Estimated by a model fitted to DFT

Within estimated HSE06, the Mn-Mg pair (MnHf–MgHf) in monoclinic HfO$_2$ (P2$_1$/c) (remark: shallow levels aren't counted) is found to have a transition level above valence band (-3/-4) of 3.43 eV.

Within ML-estimated HSE06, Mg on Si's site next to Se on C's site in 4H-SiC (P63mc) is found to have a binding energy (positive if they attract) (between neutral defects) of 5.89 eV.

Within ML-predicted HSE06, interstitial W diffusion in rutile SnO$_2$ (q = +2) is found to have a migration barrier of 1.68 eV.

Within surrogate r2SCAN, interstitial H diffusion in zincblende ZnTe (q = +1) is found to have a migration barrier of 0.48 eV.

As on O's site next to In on Si's site in HfSiO4 (I41/amd) was studied in estimated HSE06, where its binding energy (positive if they attract) (between neutral defects) equals 2.94 eV.

Within ML-predicted HSE06, the Sr-B pair (SrSi–BSi) in quartz (SiO$_2$) (P3$_2$21) is found to have a binding energy (positive if they attract) (B_Si(-1) + Sr_Si(-1) → B_Si–Sr_Si(-2)) of 0.68 eV.

Bi migration by the interstitial mechanism in C (Fd-3m) (diamond-cubic, charge -1) was studied in ML-estimated r2SCAN, where its migration barrier equals 6.2 eV.

The O-Sr pair (O$_\text{i}$–Sr$_\text{Y}$) in cubic Y$_2$O$_3$ (Ia-3) was studied in ML-estimated HSE06, where its binding energy (positive if they attract) (Sr_Y(-1) + O_i(+1) → Sr_Y–O_i(0)) equals 0.64 eV.